Estimates, from a fitted model

# ML-estimated C33 [gigapascals]; ML-estimated incompressibility [GPa]; ML-estimated energy of formation [eV/at.]; ML-estimated Debye temperature [K]
Cs1 Fe1 O2 = 88, 59, -1.79, 283
B1 Co1 Si1 Y1 = 239, 140, -0.73, 525
Cu0.705K0.045FeS2 = 96, 62, -0.50, 287
Ga1 S4 Sb1 = 40.5, 21, -0.47, 219
Y1.1Nb0.9O4 = 278, 160, -3.49, 482
LuCo2Al2C = 256, 150, -0.52, 409
In2 La1 = 89, 56, -0.58, 218
Dy0.1Tm0.9 (P63/mmc) = 80, 45, -0.10, 189
Be2Te0.02Si0.98O4 = 381, 200, -3.13, 912
Cd2 Ti1 (P6/mmm) = 142, 80, -0.10, 254
AsGaS4 = 43.0, 22, -0.42, 239
GdCo2B2C = 305, 180, -0.48, 488
Eu3 Li1 Na1 Se10 Zr3 = 81, 49, -1.79, 213
Zr1.95Ni0.05Si = 234, 130, -0.85, 424
Sn0.73In0.27O2 = 380, 200, -1.95, 503
Fe3 Pb1 = 190, 90, 0.17, 256